Machine-learning estimates, not calculations

Calculations on orthorhombic ScAlN2 (100) [wurtzite (11-20)] on top of orthorhombic TlF3 (010) with ML-r2SCAN+rVV10 yield a work of separation W_sep of 3.1 J m-2.
With ML-r2SCAN+rVV10, we obtain for I4/mcm Ta5Si3(110) on Fm-3m ThN(100) a work of separation W_sep of 2.8 J m-2.
With ML-r2SCAN+rVV10, we obtain for hexagonal Zn (10-10) on top of cubic CoSi (111) a work of separation W_sep of 2.8 J m-2.
With ML-r2SCAN+rVV10, we obtain for orthorhombic Co2Si (101) on top of hexagonal InN (10-10) (remark: this method failed a lab check: work of separation) a work of separation W_sep of 2.7 J m-2.
With ML-r2SCAN+rVV10, we obtain for hexagonal Mg (0001) on top of cubic CdSe (110) (remark: this method failed a lab check: work of separation) a work of separation W_sep of 0.7 J m-2.
With ML-r2SCAN+rVV10, we obtain for Ag(111) on ZnF2(100) (rutile structure) (remark: this method has passed no lab check, and failed one on pairs that react) a work of separation W_sep of 0.5 J m-2.
Calculations on cubic LuPd (111) on top of hexagonal ScTe (10-10) with ML-r2SCAN+rVV10 yield a work of separation W_sep of 1.1 J m-2.
Calculations on P42/mnm MoO2(100) on P63/mmc Ti3Al(10-10) with ML-r2SCAN+rVV10 yield a work of separation W_sep of 4.4 J m-2.
Calculations on P4/mmm CuAu(101) on P2/c ZnWO4(110) with ML-r2SCAN+rVV10 (remark: this method failed a lab check: work of separation) yield a work of separation W_sep of 1 J m-2.
Calculations on TiSi2 (010) (Fddd) on top of tetragonal CuGaS2 (101) with ML-r2SCAN+rVV10 (remark: this method failed a lab check: work of separation) yield a work of separation W_sep of 1.4 J m-2.
With ML-r2SCAN+rVV10, we obtain for cubic Co2MnGa (110) on top of tetragonal Pd4S (100) a work of separation W_sep of 3.8 J m-2.
Calculations on tetragonal Mo5Si3 (101) on top of tetragonal Hf3Si2 (110) with ML-r2SCAN+rVV10 yield a work of separation W_sep of 4.8 J m-2.
Calculations on P42/mnm V8N(100) on Pm-3m BaZrO3(100) with ML-r2SCAN+rVV10 (remark: this method failed a lab check: work of separation) yield a work of separation W_sep of 2.3 J m-2.
Calculations on rhombohedral CaCN2 (01-12) on top of rhombohedral La4Ti3O12 (01-12) with ML-r2SCAN+rVV10 yield a work of separation W_sep of 0.8 J m-2.
Calculations on cubic Pd3Sn (111) on top of tetragonal Ta2Ni (110) with ML-r2SCAN+rVV10 yield a work of separation W_sep of 4.3 J m-2.
Calculations on Al3Sc(111) on BaF2(110) (fluorite structure) with ML-r2SCAN+rVV10 (remark: this method failed a lab check: a work of adhesion's change between two substrates) yield a work of separation W_sep of 0.6 J m-2.
With ML-r2SCAN+rVV10, we obtain for cubic YbHg (100) on top of hexagonal Nb3Se4 (10-10) a work of separation W_sep of 1.7 J m-2.
Calculations on kesterite Cu2ZnSnS4 (100) on top of tetragonal CaMoO4 (001) with ML-r2SCAN+rVV10 yield a work of separation W_sep of 0.4 J m-2.
Calculations on rhombohedral AgScO2 (01-12) on top of rhombohedral RbLaSe2 (10-14) with ML-r2SCAN+rVV10 yield a work of separation W_sep of 0.7 J m-2.
With ML-r2SCAN+rVV10, we obtain for rock-salt InTe (111) on top of hexagonal NiSb (10-11) a work of separation W_sep of 1.6 J m-2.
With ML-r2SCAN+rVV10, we obtain for bcc Li (100) on top of antiperovskite Ti3AlN (111) a work of separation W_sep of 1.9 J m-2.
Calculations on P63/mmc Ti2InN(0001) on Fd-3m LaRh2(100) with ML-r2SCAN+rVV10 yield a work of separation W_sep of 4.1 J m-2.
Calculations on F-43m CdTe(110) on Cmc21 Ag2GeS3(100) with ML-r2SCAN+rVV10 yield a work of separation W_sep of 0.3 J m-2.
With ML-r2SCAN+rVV10, we obtain for R-3m CuGaO2(01-12) on Pca21 PtGeSe(100) a work of separation W_sep of 1.1 J m-2.